Compound & Space group & Case & Method & Remark & Result \\
\hline
Si5TaAlSnO & P-31m & - & ML-r²SCAN & - & predicted E$_{g}$ 0.0 eV \\
tetragonal magnesium acetylide & P4$_{2}$/mnm, tetragonal & (110) surface plane & ML-r²SCAN & - & ionization energy 6.2 eV \\
V$_{3}$Pd in contact with 4H-SiC(000$\bar{1}$) & - & - & ML-r²SCAN & - & interfacial energy γ 1.4 J/m^2 \\
monoclinic PdNa$_{2}$Se$_{2}$ & C2/m, monoclinic & (130) surface plane & ML-r²SCAN & - & surface formation energy 0.4 J/m^2 \\
trigonal magnesium sulfide & P3$_{2}$21, trigonal & (10$\bar{1}$0) surface plane, from the bulk band edges & ML-HSE & - & ionization energy 6.9 eV \\
monoclinic Pu$_{3}$ScRb$_{2}$O$_{12}$ & C2, monoclinic & - & ML-r²SCAN & without LO-TO splitting & maximum zone-center phonon frequency (no LO-TO splitting) 779 cm^-1 \\
crystalline Ti$_{3}$Mg deposited on a-Al$_{2}$O$_{3}$, with 4.5 interfacial O atoms per nm² & - & - & ML-r²SCAN & a learned potential made the glass; this method failed a lab check & gate electrode EWF 3.5 eV \\
monoclinic NbMn$_{3}$O$_{8}$ & Cc, monoclinic & - & ML-r²SCAN+U & - & predicted E$_{g}$ 1.0 eV \\